# Neural-network predictions for materials that may not exist (not simulated directly)

| Formula | Symmetry | Case | Theory | Remark | Transition level above valence band (+1/0) [eV] |
|---|---|---|---|---|---|
| BeS2 | Pa-3 | Be on S's site | ML-DD-RSH-CAM | further charges may be stable | 1.4 |
| Ba2OI2 | Ibam | Ba vacancy | ML-HSE | further charges may be stable | 0.7 |
| MgCd3Te4 | I-42m | Gd on Cd's site | ML-HSE | further charges may be stable; 4f levels left out | 2.0 |
| yttrium oxide | C2/m | point defect Oᵢ | ML-DD-RSH-CAM | further charges may be stable | 1.4 |
| trirutile-type magnesium tantalate | - | point defect W(Ta) | ML-DD-RSH-CAM | further charges may be stable | 3.6 |
| calcium peroxide | C2/c | point defect F(O) | ML-DD-RSH-CAM | further charges may be stable | 2.4 |
| NbTa₃K₄O₁₂ | Cmc2₁ | point defect Vac(O) | ML-DD-RSH-CAM | further charges may be stable | 4.8 |
| InAsSe₃ | R3m | point defect Vac(Se) | ML-DD-RSH-CAM | further charges may be stable | 0.9 |
| lutetium niobate | C2/c | point defect Nbᵢ | ML-HSE | further charges may be stable | 3.9 |
| CaGa4P4S | R3m | P vacancy | ML-r2SCAN with HSE06 band edges | further charges may be stable | 1.2 |
| BaZn2O3 | Immm | C on O's site | ML-HSE | further charges may be stable | 1.5 |
| Rb₅Fr₂O₂Br₃ | I4/mmm | point defect Se(Br) | ML-DD-RSH-CAM | further charges may be stable | 1.2 |